Estimates for ideal, clean interfaces

- cubic NdZn (110)/tetragonal Ni3P (100) interface: ML-r2SCAN+rVV10 work of separation 3.05 J/m²
- cubic LuS (100)/cubic CeO2 (110) interface: ML-r2SCAN+rVV10 (remark: this method failed a lab check: work of separation) work of separation 2.8 J/m²
- tetragonal MgF2 (101)/orthorhombic BaGeO3 (001) interface: ML-r2SCAN+rVV10 work of separation 1.03 J/m²
- orthorhombic VB (010)/orthorhombic LaOS (201) interface: ML-r2SCAN+rVV10 (remark: this method failed a lab check: work of separation) work of separation 2.36 J/m²
- tetragonal Zr5Te4 (110)/hexagonal NbSe2 (0001) interface: ML-r2SCAN+rVV10 work of separation 1.05 J/m²
- cubic Ir (100)/SnSe (100) (Pnma) interface: ML-r2SCAN+rVV10 (remark: this method failed a lab check: work of separation) work of separation 2.09 J/m²
- cubic Rh2P (100)/cubic Rh (100) interface: ML-r2SCAN+rVV10 work of separation 5.49 J/m²
- RuAl (110) on a Ga2O3 (100) (β-gallia type) substrate: ML-r2SCAN+rVV10 (remark: this method failed a lab check: a work of adhesion's change between two substrates) work of separation 1.15 J/m²